{"compound": "Au4KMg2", "space_group": "Immm", "method": "ML-r2SCAN", "predicted band gap with spin-orbit coupling [eV]": 0.00}
{"compound": "Mg8Pd8Pt12Si", "space_group": "Pnnm", "method": "ML-r2SCAN", "universal anisotropy index": 0.65}
{"compound": "Ba2NaO6Re", "space_group": "P21", "method": "ML-HSE06", "predicted least direct gap with spin-orbit coupling [eV]": 3.56}
{"compound": "Al6Ru5Y", "space_group": "Immm", "method": "ML-r2SCAN", "permittivity at 633 nm (ε1)": 0.9}